Surrogate-model predictions

Fm-3m LaSe(100) on P-3m1 Ag2F(01-11)
functional: ML-predicted r2SCAN+rVV10
interfacial work of separation: 2.17 J m-2

LaPd3 (110) (Pm-3m)/WN (10-12) (P-6m2) stack
functional: ML-predicted r2SCAN+rVV10
interfacial work of separation: 3.79 J m-2

Hf5Ge3 (10-11) (P6_3/mcm)/CoGa (110) (Pm-3m) stack
functional: ML-predicted r2SCAN+rVV10
interfacial work of separation: 3.14 J m-2

Ti (0001) (P6_3/mmc)/Na2O (111) (Fm-3m) stack
functional: ML-predicted r2SCAN+rVV10
remark: this method failed a lab check: work of separation
interfacial work of separation: 1.06 J m-2

Pb(001) on NbN(110) (rock salt structure)
functional: ML-predicted r2SCAN+rVV10
remark: this method has passed no lab check, and failed one on pairs that react
interfacial work of separation: 1.59 J m-2

Zr5Si3 (0001) (P6_3/mcm)/Ti2AlC (0001) (P6_3/mmc) stack
functional: ML-predicted r2SCAN+rVV10
interfacial work of separation: 4.03 J m-2

Im-3m Na(100) on Ama2 Sr2GeSe4(100)
functional: ML-predicted r2SCAN+rVV10
remark: this method failed a lab check: work of separation
interfacial work of separation: 0.9 J m-2

GdVO4 (100) (I4_1/amd)/Rb2SnCl6 (111) (Fm-3m) stack
functional: ML-predicted r2SCAN+rVV10
interfacial work of separation: 0.49 J m-2

BaAg2 (121) (Imma)/InTe (110) (Fm-3m) stack
functional: ML-predicted r2SCAN+rVV10
interfacial work of separation: 1.27 J m-2

Mg (0001)/IrSi (011) stack
functional: ML-predicted r2SCAN+rVV10
remark: this method has passed no lab check, and failed one on pairs that react
interfacial work of separation: 2.31 J m-2

Pm-3m SmRh(111) on P63/mmc Co(0001)
functional: ML-predicted r2SCAN+rVV10
interfacial work of separation: 3.29 J m-2

Nb4O5 (100) (P4_2/nmc)/RuAl (110) (Pm-3m) stack
functional: ML-predicted r2SCAN+rVV10
interfacial work of separation: 3.66 J m-2

PdCu3 (111) (Pm-3m)/TiSi2 (001) (Cmcm) stack
functional: ML-predicted r2SCAN+rVV10
interfacial work of separation: 3.24 J m-2

P6/mmm LaGa2(0001) on P63/mmc SrCuAs(0001)
functional: ML-predicted r2SCAN+rVV10
remark: this method failed a lab check: work of separation
interfacial work of separation: 1.23 J m-2

DyH2 (110) (Fm-3m)/GaGeTe (0001) (R-3m) stack
functional: ML-predicted r2SCAN+rVV10
remark: this method failed a lab check: work of separation
interfacial work of separation: 0.6 J m-2

Pt2Si (100) (I4/mmm)/HoS (100) (Fm-3m) stack
functional: ML-predicted r2SCAN+rVV10
interfacial work of separation: 2.05 J m-2

Ni3Ge (110) (Pm-3m)/Cu15Si4 (110) (I-43d) stack
functional: ML-predicted r2SCAN+rVV10
interfacial work of separation: 4.36 J m-2

P63/mmc Be(0001) on I-42d AgAlTe2(110)
functional: ML-predicted r2SCAN+rVV10
remark: this method failed a lab check: work of separation
interfacial work of separation: 0.78 J m-2

P6/mmm BaAg5(0001) on I-42d MgGeP2(100)
functional: ML-predicted r2SCAN+rVV10
remark: this method failed a lab check: work of separation
interfacial work of separation: 1.62 J m-2

V (110) (Im-3m)/KErTe2 (10-14) (R-3m) stack
functional: ML-predicted r2SCAN+rVV10
remark: this method failed a lab check: work of separation
interfacial work of separation: 1.56 J m-2

Tc (0001) (P6_3/mmc)/ThS2 (100) (Pnma) stack
functional: ML-predicted r2SCAN+rVV10
remark: this method failed a lab check: work of separation
interfacial work of separation: 1.99 J m-2

Ni3Si (111) (Pm-3m)/TaSi2 (0001) (P6_422) stack
functional: ML-predicted r2SCAN+rVV10
interfacial work of separation: 4.98 J m-2

ZrRh3 (100) (Pm-3m)/Sr3Ti2O7 (001) (I4/mmm) stack
functional: ML-predicted r2SCAN+rVV10
remark: this method failed a lab check: work of separation
interfacial work of separation: 2.25 J m-2

P6/mmm BaAg5(0001) on Pm-3m YB6(111)
functional: ML-predicted r2SCAN+rVV10
interfacial work of separation: 1.55 J m-2

PtGe2 (010) (Pnnm)/HoHg (100) (Pm-3m) stack
functional: ML-predicted r2SCAN+rVV10
interfacial work of separation: 3.04 J m-2

Ni3S2 (01-12) (R32)/WB (001) (I4_1/amd) stack
functional: ML-predicted r2SCAN+rVV10
interfacial work of separation: 3.58 J m-2

Co (100) (Fm-3m)/PtSn (10-10) (P6_3/mmc) stack
functional: ML-predicted r2SCAN+rVV10
interfacial work of separation: 2.55 J m-2

Co2Si (101) (Pnma)/Pd (100) (Fm-3m) stack
functional: ML-predicted r2SCAN+rVV10
interfacial work of separation: 4.3 J m-2

Na2S (110) (Fm-3m)/AgInS2 (110) (I-42d) stack
functional: ML-predicted r2SCAN+rVV10
interfacial work of separation: 0.75 J m-2

HfB2 (11-20) (P6/mmm)/NdS2 (100) (P2_1/c) stack
functional: ML-predicted r2SCAN+rVV10
remark: this method failed a lab check: work of separation
interfacial work of separation: 1.78 J m-2

MoO2 (100) (P2_1/c)/Ta2Ni (110) (I4/mcm) stack
functional: ML-predicted r2SCAN+rVV10
interfacial work of separation: 3.59 J m-2

P6/mmm AlB2(10-12) on Fm-3m Co(111)
functional: ML-predicted r2SCAN+rVV10
interfacial work of separation: 3.9 J m-2